trigonal Ge3S14Sc6 in P3, #143 by ML-r²SCAN → predicted band gap 1.21 eV
In0.3125Al0.6875As0.5P0.5/Si on Ge(110) by ML-HSE06 with spin–orbit coupling (remark: this method failed a lab check) → CBO (Si − In0.3125Al0.6875As0.5P0.5) -0.45 eV
Ag3SbS4 in Pmn21, (010) surface by ML-r2SCAN+rVV10 → ionisation energy 5.75 eV
tetragonal AlRu2Ta in I4/mmm, #139 by ML-LDA → shear modulus μ 140 GPa